Predictions of a model fitted to DFT

ML-r2SCAN meta-GGA run on V4Co3 (R-3m) finished: spin polarization at EF = 20 %